ML estimates for possibly hypothetical materials (not first-principles results).

1. Si$_{0.55}$Al$_{0.45}$O$_{0.833}$N$_{0.628}$ glass: ML-r2SCAN+rVV10 (remark: a learned potential made the glass) density 2.92 g/cm³
2. BaMo$_3$S$_6$ (Amm2), Ba$_{\mathrm{i}}$ migration, ion charge: 1, path: the easiest: ML-HSE06 on a learned potential's paths migration barrier 1.21 eV